Neural-network predictions (not first-principles results).

* CaLaAsS (space group No. 160): ML-r²SCAN+rVV10 valence band DOS mass 1.52 m_0
* FrLiLa<sub>2</sub>O<sub>4</sub> (space group No. 63): ML-r2SCAN valence band DOS mass 7.6 m_0
* MgLaFeVO<sub>6</sub> (space group No. 1): ML-r²SCAN+U valence band DOS mass 11.8 m_0
* Li<sub>4</sub>Ca<sub>3</sub>MgV<sub>4</sub>O<sub>16</sub> (space group No. 2): ML-r²SCAN+U valence band DOS mass 8.5 m_0
* Ac<sub>3</sub>SiCClO<sub>8</sub> (space group No. 99): ML-r2SCAN valence band DOS mass 5.7 m_0
* TlP<sub>3</sub>O<sub>8</sub> (space group No. 11): ML-r2SCAN valence band DOS mass 6.8 m_0
* As<sub>4</sub>H<sub>10</sub>Au (space group No. 2): ML-r²SCAN+rVV10 valence band DOS mass 2.01 m_0
* C<sub>14</sub>H<sub>12</sub>CaN<sub>4</sub>O<sub>5</sub>S<sub>2</sub> (space group No. 15): ML-r²SCAN+rVV10 valence band DOS mass 9.5 m_0
* Fr<sub>2</sub>LiMoBr<sub>6</sub> (space group No. 225): ML-r²SCAN+U+rVV10 valence band DOS mass 4.2 m_0
* NaSn<sub>2</sub>I<sub>6</sub> (space group No. 2): ML-r²SCAN+U+rVV10 valence band DOS mass 2.89 m_0
* CH8N3O4PSe (space group C2/c): ML-r²SCAN+rVV10 valence band DOS mass 7.4 m_0
* Tl<sub>2</sub>Ac<sub>2</sub>NpSe<sub>6</sub> (space group No. 12): ML-r²SCAN+rVV10 valence band DOS mass 1.39 m_0